Machine-learning estimates, not calculations

compound	symmetry	system	theory	remark	result
rutile SnO2	-	C at an O site paired with Mg replacing a Sn atom	ML-estimated HSE06	-	pair binding energy for a Fermi level at mid-gap 4.85 eV
monoclinic HfO2	-	K on Hf's site next to Mg on Hf's site	ML-estimated HSE06	shallow levels aren't counted	position of the -4/-5 level above the VBM 2.79 eV
germanium	-	nearest-neighbor pair of interstitial fluorine and interstitial chromium	surrogate HSE06	-	binding energy in the neutral charge state 1.39 eV
monoclinic ZrO2	-	F interstitial beside Sn on the Zr site	ML-HSE06	shallow levels aren't counted	transition level above valence band (-1/-3) 4.22 eV
hexagonal La2O3	P-3m1	nearest-neighbour configuration of an extra O atom between lattice sites and Ga substituting for La	surrogate HSE06	shallow levels aren't counted	transition level above valence band (-2/-4) 4.58 eV
Hf0.5Zr0.5O2 in hafnia's polar orthorhombic form, with Hf and Zr in alternate (001) planes	-	La_Zr-N_i complex	ML-HSE06	shallow levels aren't counted	transition level above valence band (+4/+2) 0.99 eV
wurtzite GaN	-	nearest-neighbor pair of a Na atom occupying a Ga site and a Fe atom occupying a Ga site	ML-HSE06	shallow levels aren't counted	transition level above valence band (0/-1) 0.63 eV
cubic Y2O3	-	Fe on the Y site next to La in place of one Y atom	ML-estimated HSE06	shallow levels aren't counted	transition level above valence band (+1/0) 0.99 eV